* Pb₂In₂S₅ (Cmcm), (012)-oriented surface, from the bulk band edges: ML-r2SCAN+rVV10 E_vac − E_VBM 5.60 eV
* lanthanum(III) phosphate (LaPO₄) (I4₁/a), (101)-oriented surface, from the bulk band edges: ML-r2SCAN meta-GGA E_vac − E_VBM 5.73 eV
* FeMnO₃ (R3̄), (0001)-oriented surface, from the bulk band edges: ML-HSE06 hybrid DFT E_vac − E_VBM 5.21 eV
* CsRbZnInF₈ (P2₁2₁2), (001)-oriented surface, from the bulk band edges: ML-r2SCAN meta-GGA E_vac − E_VBM 7.16 eV